Rough figures, taken from calculations and perturbed at random.

Density functional theory with approximate HSE06 puts the highest transition-state energy among solute hops for diffusion of the Te_Si-V_Si complex in SiC (carborundum) (P6₃mc, 4H, 1+ charge state, unpaired electrons: 1) at about 4.92 eV.
Next is Li diffusing interstitially in YOF (yttrium oxide fluoride) (R3̄m, rhombohedral, 1+ charge state) (remark: The lowest form's or the saddle's largest moves, in the smaller cell and then in HSE06, add up to over 0.8 Å, so HSE06's value is less sure), where approximate HSE06 puts the barrier to migration along the (0 0 1) plane at about 1.8 eV.
For a system consisting of a GaAs₀.₃₁₂₅Sb₀.₆₈₇₅/AlAs₀.₄₃₇₅Sb₀.₅₆₂₅ heterostructure, strained to InP (001), the approximate HSE06 + SOC conduction band lineup (AlAs₀.₄₃₇₅Sb₀.₅₆₂₅ measured from GaAs₀.₃₁₂₅Sb₀.₆₈₇₅) is 0.26 eV.
Approximate HSE06 | N at the O position adjacent to Sr at the Hf position in polar orthorhombic hafnium dioxide (Pca2₁) | (−/0) level's depth below the conduction band minimum | about 4.24 eV
Approximate HSE06 + SOC predicts the valence band lineup (In₀.₅₆₂₅Al₀.₂₅Ga₀.₁₈₇₅As measured from In₀.₃₁₂₅Ga₀.₆₈₇₅As₀.₄₃₇₅Sb₀.₅₆₂₅) for In0.5625Al0.25Ga0.1875As/In0.3125Ga0.6875As0.4375Sb0.5625 on GaSb(001) to be -0.3 eV.
For the complex binding energy for Fermi level at the conduction band minimum (isolated defects minus complex) for F on O's site next to Sr on La's site in rhombohedral LaAlO3 (R-3c), the approximate HSE06 value is about 0.81 eV.
Result for Al at the Zr position adjacent to Ge at the Zr position in baddeleyite (zirconium oxide), approximate HSE06 level, complex binding energy for neutral pair from neutral constituents (isolated defects minus complex): about 0.30 eV.
For the energy to transfer the dopant from the InP interior to the interface of As- or P-site N at the In₀.₅Al₀.₅As-on-InP(001) interface (0.72 × 10¹⁴ atoms per square centimeter), approximate r²SCAN yields -0.4 eV.
Density functional theory with approximate HSE06 puts the 3D migration energy barrier E_m for Br diffusing interstitially in BN (boron nitride) (F4̄3m, zinc-blende, 1+ charge state) at about 5.6 eV.
Next is Ga at the Zr position adjacent to La at the Zr position in monoclinic zirconium oxide (P2₁/c) (remark: the host may rearrange around Ga_Zr–La_Zr(+1); a lower state of Ga_Zr–La_Zr(+1) may be missing; the host may rearrange around Ga_Zr–La_Zr(0)), where approximate HSE06 puts the (0/+) level relative to the valence band maximum at about -0.01 eV.
Approximate r2SCAN+rVV10 with HSE06 band edges valence band lineup (HgI₂ measured from MoTeS) for MoTeS on HgI2 (remark: this method failed a lab check: barrier for holes): about -0.34 eV.
This section concerns ML WSi₂N₄/Rh(111), whose unrelaxed interfacial cleavage energy in approximate r2SCAN+rVV10 is about 1.2 J m-2.
